Estimated by a model fitted to DFT

ML-hybrid DFT (HSE06) run on anatase TiO2 (I41/amd), Al on Ti's site next to La on Ti's site (remark: shallow levels aren't counted) finished: donor level (+1/0) above Ev = 0.79 eV
surrogate hybrid DFT (HSE06) run on wurtzite AlN, pair made of Al-site Be and Al-site Sn (remark: shallow levels aren't counted) finished: transition level (0/-2) above Ev = 4.96 eV
surrogate hybrid DFT (HSE06) run on 2H-WSe2 (#194), pair made of Se-site F and Se-site F (remark: shallow levels aren't counted) finished: donor level (+1/0) above Ev = 0.56 eV
ML-estimated hybrid DFT (HSE06) run on diamond cubic Si (Fd-3m), interstitial Cl next to interstitial Cr (remark: shallow levels aren't counted) finished: donor level (+1/0) above Ev = 0.99 eV
ML-predicted hybrid DFT (HSE06) run on BN (F-43m), Re on B's site next to Sn on B's site (remark: shallow levels aren't counted) finished: donor level (+1/0) above Ev = 4.05 eV
ML-estimated hybrid DFT (HSE06) run on zinc-blende Si0.5Ge0.5 (#216), pair made of Si-site Al and Si-site Pt, ordered alloy structure (remark: shallow levels aren't counted) finished: acceptor ionization energy (0/-1) = 0.37 eV
ML-predicted hybrid DFT (HSE06) run on beta-Ga2O3 (#12), pair made of Ga-site Ti and interstitial Ga (remark: shallow levels aren't counted) finished: transition level (+3/+1) above Ev = 3.63 eV
surrogate hybrid DFT (HSE06) run on Ca1 F2 (#225), pair made of Ca-site B and F-site S (remark: shallow levels aren't counted) finished: transition level (+5/+4) above Ev = 0.22 eV
ML-predicted hybrid DFT (HSE06) run on Ga1 In1 O4 Zn1 (#10), pair made of In-site La and Zn-site Li, ordered alloy structure (remark: shallow levels aren't counted) finished: donor level (+1/0) above Ev = 0.28 eV
surrogate hybrid DFT (HSE06) run on m-ZrO2, pair made of interstitial Cu and interstitial Li (remark: shallow levels aren't counted) finished: transition level (+4/+3) above Ev = 0.43 eV
ML-predicted hybrid DFT (HSE06) run on wurtzite ZnO, pair made of O-site F and O-site N (remark: shallow levels aren't counted) finished: donor level (+1/0) above Ev = 0.9 eV
ML-estimated hybrid DFT (HSE06) run on baddeleyite-type HfO2, pair made of Hf-site As and Hf-site Si (remark: shallow levels aren't counted) finished: transition level (+1/-1) above Ev = 3.35 eV
ML-estimated hybrid DFT (HSE06) run on 4H-SiC (#186), pair made of C-site Cd and interstitial Fe (remark: shallow levels aren't counted) finished: acceptor ionization energy (0/-1) = 1.95 eV
surrogate hybrid DFT (HSE06) run on tungstenite (WS2) (#194), pair made of W-site Sc and W-site Ti (remark: shallow levels aren't counted) finished: triple acceptor level (-2/-3) above Ev = 1.24 eV
estimated hybrid DFT (HSE06) run on α-quartz SiO2, pair made of O-site C and interstitial N (remark: shallow levels aren't counted) finished: transition level (-1/-3) above Ev = 6.81 eV
ML-hybrid DFT (HSE06) run on corundum (Al2O3), pair made of Al-site Si and interstitial Cu (remark: shallow levels aren't counted) finished: transition level (0/-2) above Ev = 7.22 eV
estimated hybrid DFT (HSE06) run on wurtzite BeO, pair made of interstitial Co and interstitial H (remark: shallow levels aren't counted) finished: double acceptor level (-1/-2) above Ev = 8.37 eV
estimated hybrid DFT (HSE06) run on zircon (ZrSiO4), pair made of Zr-site Ni and Si-site Sc (remark: shallow levels aren't counted) finished: triple acceptor level (-2/-3) above Ev = 2.53 eV
ML-estimated hybrid DFT (HSE06) run on rutile GeO2 (P42/mnm), Mo on Ge's site next to interstitial Li (remark: shallow levels aren't counted) finished: double donor level (+2/+1) above Ev = 2.49 eV
estimated hybrid DFT (HSE06) run on ordered Hf0.5Zr0.5O2 (#7), pair made of Zr-site Fe and Hf-site Re, ordered alloy structure (remark: shallow levels aren't counted) finished: transition level (-3/-4) above Ev = 5.11 eV
estimated hybrid DFT (HSE06) run on C (Fd-3m), interstitial H next to interstitial Na (remark: shallow levels aren't counted) finished: double donor level (+2/+1) above Ev = 0.4 eV
ML-hybrid DFT (HSE06) run on zinc-blende InP (#216), pair made of P-site F and antisite P on the In sublattice (remark: shallow levels aren't counted) finished: double donor level (+2/+1) above Ev = 0.97 eV
ML-predicted hybrid DFT (HSE06) run on hexagonal La2O3 (P-3m1), P on La's site next to Sr on La's site (remark: shallow levels aren't counted) finished: double donor level (+2/+1) above Ev = 0.62 eV
estimated hybrid DFT (HSE06) run on MgO (Fm-3m), Ti on Mg's site next to interstitial C (remark: shallow levels aren't counted) finished: transition level (+4/+3) above Ev = 1.38 eV
ML-predicted hybrid DFT (HSE06) run on bixbyite In2O3, pair made of In-site Nb and interstitial Ni (remark: shallow levels aren't counted) finished: transition level (+4/+2) above Ev = 1.49 eV
ML-hybrid DFT (HSE06) run on cubic Y2O3 (Ia-3), La on Y's site next to Si on Y's site (remark: shallow levels aren't counted) finished: double donor level (+2/+1) above Ev = 0.68 eV
ML-predicted hybrid DFT (HSE06) run on wurtzite GaN (#186), pair made of Ga-site Ca and interstitial N (remark: shallow levels aren't counted) finished: donor level (+1/0) above Ev = 0.96 eV
surrogate hybrid DFT (HSE06) run on diamond-cubic Ge (#227), pair made of P at a substitutional site and Te at a substitutional site (remark: shallow levels aren't counted) finished: double donor level (+2/+1) above Ev = 0.15 eV
ML-estimated hybrid DFT (HSE06) run on Si2N2O (Cmc21), Al on Si's site next to I on N's site (remark: shallow levels aren't counted) finished: transition level (+1/-1) above Ev = 4.33 eV